Estimates for ideal, clean interfaces

ML-r²SCAN+rVV10 gives Fm-3m PrH2(111) on Fm-3m SnF3(111) (remark: this method failed a lab check: work of separation) an ideal work of separation (W_sep) of 1.35 J/m^2.
ML-r²SCAN+rVV10 gives B2 TiRe(100) grown on tetragonal Nb₄N₅(100) an ideal work of separation (W_sep) of 4.05 J/m^2.
ML-r²SCAN+rVV10 gives rhombohedral CrCl₃(0001) grown on orthorhombic GeF₂(101) an ideal work of separation (W_sep) of 0.2 J/m^2.
ML-r²SCAN+rVV10 gives La(001)/NbN(110) (rock salt type) (remark: this method has passed no lab check, and failed one on pairs that react) a separation work of 3.08 J/m^2.
ML-r²SCAN+rVV10 gives cubic BaNbO₃(111) grown on AlB2-type ThNi₂(101̄1) an ideal work of separation (W_sep) of 2.68 J/m^2.
ML-r²SCAN+rVV10 gives CsCl-type YbIn(100) grown on cubic ScPt₃(100) an ideal work of separation (W_sep) of 3.57 J/m^2.
ML-r²SCAN+rVV10 gives tetragonal WSi₂(110) grown on hexagonal Hf₅Si₃(0001) an ideal work of separation (W_sep) of 3.84 J/m^2.
ML-r²SCAN+rVV10 gives P-3m1 Ho2O2Se(01-11) on R-3 CaPtF6(12-32) an ideal work of separation (W_sep) of 0.93 J/m^2.